Machine-learning estimates, not calculations

[surrogate DFT-HSE06] wurtzite aluminium nitride in P6_3mc, hexagonal, B–O complex (B_Al–O_N) (remark: shallow levels aren't counted): transition level above valence band (+1/-1) = 5.05 eV
[surrogate DFT-HSE06] HfZrO4 in Pc, vacancy of Hf next to interstitial O, an ordered alloy (remark: shallow levels aren't counted): transition level above valence band (-4/-6) = 3.02 eV
[surrogate DFT-HSE06] alpha-aluminum(III) oxide in R-3c, rhombohedral, Zn–Li complex (Zn_Al–Li_i): binding energy (positive if they attract) (Zn_Al(+1) + Li_i(+1) → Zn_Al–Li_i(+2)) = -0.05 eV
[estimated DFT-HSE06] 4H-carborundum, K–Na complex (K_i–Na_i) (remark: shallow levels aren't counted): transition level above valence band (+2/0) = 3.01 eV
[ML-DFT-HSE06] ceria (ceric oxide) in Fm-3m, cubic, Cr–Na complex (Cr_i–Na_i) (remark: shallow levels aren't counted): transition level above valence band (+4/+3) = 1.88 eV
[ML-predicted DFT-HSE06] wurtzite GaN in P63mc, Be on Ga's site next to interstitial N: binding energy (positive if they attract) (Be_Ga(-1) + N_i(+1) → Be_Ga–N_i(0)) = 1.59 eV
[surrogate DFT-HSE06] bixbyite In2O3 in Ia-3, Ca on In's site next to Te on O's site (remark: shallow levels aren't counted): transition level above valence band (+3/+1) = 1.28 eV
[ML-predicted DFT-HSE06] C-type yttrium sesquioxide, Ca–S complex (Ca_Y–S_O): binding energy (positive if they attract) (Ca_Y(-1) + S_O(+2) → Ca_Y–S_O(+1)) = 1.11 eV